compound  symmetry  case  theory  remark  result
Zr3V2Ag6  Pmmn  (111) surface  ML-r2SCAN  -  surface formation energy 1.53 J/m^2
Re(0001) on Ru-ended RuSi(111) (caesium chloride structure)  -  -  ML-r2SCAN+rVV10  this method failed a lab check  W<sub>sep</sub> 4.22 J/m^2
Rb<sub>4</sub>LaMg  #157  -  ML-r2SCAN  -  K<sub>0</sub> 8.0 GPa
R-3c Al<sub>2</sub>O<sub>3</sub>(01-12)/Pm-3m Mg<sub>3</sub>NF<sub>3</sub>(100) heterojunction  -  -  ML-r2SCAN+rVV10 with HSE06 band edges  -  barrier height for holes going from Al<sub>2</sub>O<sub>3</sub> to Mg<sub>3</sub>NF<sub>3</sub> -1.20 eV